Approximate values from a learned model for known or invented materials (not simulated directly):

CPS₄ [I222], Ta_C defect, growth conditions most conducive to defect formation by ML-r2SCAN+rVV10 with HSE06 band edges (remark: further charges may be stable) -> formation energy with the Fermi level at midgap 2.8 eV
calcium(001) bonded to corundum-structured alumina(112̄0) by ML-r2SCAN+rVV10 (remark: this method failed a lab check) -> ideal work of separation (W_sep) 1.4 J/m²
amorphous La76Al24 oxynitride with 12% N by an ML model of a learned potential -> mass per unit volume 5.5 g/cc
cubic platinum(100)/cubic aluminum phosphide (110) by ML-r2SCAN+rVV10 with HSE06 band edges (remark: this method failed a lab check) -> n-type SBH 0.8 eV